Estimates, from a fitted model

Y2Se1.2S1.8 has an ML-estimated shear modulus of 25.7 GPa at room temperature.